Estimates, from a fitted model

Columns: ML-estimated modulus of compression [GPa]; ML-estimated elastic modulus [GPa]; ML-estimated Debye temperature [K]; ML-estimated coefficient of thermal conductivity [W/(m K)]; ML-estimated formation enthalpy per atom [eV per atom]
calcium dioxide (CaO2) (No. 205) is 110, 138, 564, 6.2, -2.25
Nb3.6Ge0.4 is 180, 176, 305, 11, -0.15
BiO(SeO3)·H2O is 42, 51, 262, 1.1, -1.03
Fm-3m Cd2FeH6 is 61, 80, 342, 1.8, 0.04
SrNi2As2O8 is 67, 105, 399, 3.0, -1.82
CaTiGe3O9 is 110, 130, 486, 2.4, -2.45
Zr0.9785P0.0515Se2 is 36, 55, 215, 4.7, -1.47
Im-3m V0.9Cr0.1 is 170, 123, 407, 25, -0.03
potassium trichloride (KCl3) is 11, 13.8, 175, 0.9, -1.14
TbH4Br0.15I2.85O11 is 33, 45.2, 257, 0.9, -1.03
Nb15CrSi10 is 200, 290, 502, 16, -0.63
Cs3H5K2 is 10, 19.2, 176, 1.6, -0.29
LiAl0.23Fe0.77Si2O6 is 120, 154, 650, 4.8, -2.78
Zn0.96Ni0.03Pb0.002Ba0.008PdO3 is 170, 171, 420, 6.1, -1.02
Ti2Co12As7 is 170, 196, 390, 2.3, -0.40
Cs0.8K3.2H8N4 is 17, 27.1, 273, 1.9, -0.34
Cs0.1Rb1.9MgC2O6 is 47, 61, 339, 1.8, -2.15
Li0.8Ag1.2S is 53, 51, 236, 0.8, -0.66
Mg0.15Fe0.85Te2 is 62, 92, 263, 1.5, -0.24
Sr3CaSi3N2O15 is 75, 92, 459, 1.5, -2.62
Y0.08Al0.92H3 is 41, 86, 684, 7.5, -0.07
Ca2CuF6 is 79, 98, 465, 3.1, -3.45
GdMoP4 is 130, 197, 468, 6.1, -0.83
Si2NI5 is 10, 14.1, 110, 1.1, -0.46
Cs0.08K0.92BeH3 is 19, 35.7, 409, 4.2, -0.27
S3SiAs is 15, 24.7, 216, 2.5, -0.50
Zn0.864Cd0.096Cu0.03Pb0.01CS3 is 23, 29.1, 241, 1.5, -0.32
Fe0.95Bi4.05O7 is 61, 81, 241, 1.5, -1.28
Sn0.96Cd0.04O is 35, 62, 298, 3.5, -1.44
Li3Ni11 is 140, 165, 424, 58, -0.06
LaMn0.9Ga0.1O3 (No. 62) is 140, 161, 430, 4.5, -2.97
PrMnSbO0.9F0.1 is 63, 83, 249, 3.3, -1.88